Neural-network predictions for materials that may not exist.

Calculations on the (001) surface of Y4Hf5C10 in C2/m with ML-r²SCAN yield a work function of 3.08 eV. With ML-r²SCAN, we obtain for BaSrMg6Si2N8 in P-1 a hole mass of 2.40 m_e. Calculations on a F-on-S substitution in K3Tl(SO4)2 in P-3m1 with ML-HSE06 (remark: further charges may be stable) yield a transition level above valence band (+1/0) of 1.80 eV. With ML-r²SCAN, we obtain for the Ga–Ni antisite pair in Ga5Ni7Ge12 in P1 (charge: 0) an energy to exchange two nearby atoms of 1.06 eV.